Approximate values from a learned model for known or invented materials.

When LiPdH2 [R-3m] is calculated with ML-r²SCAN, the bulk modulus B is 84 GPa.
We ran ML-r2SCAN+U+rVV10 on Co2TaO4(OH)3 [R-3] and found that its bulk modulus B is 77 GPa.
We ran ML-r²SCAN on Mg8Ni4B [Fd-3m] and found that its bulk modulus B is 75 GPa.
When In2Ga2Rh2O9 [P-3c1] is calculated with ML-r²SCAN, the bulk modulus B is 211 GPa.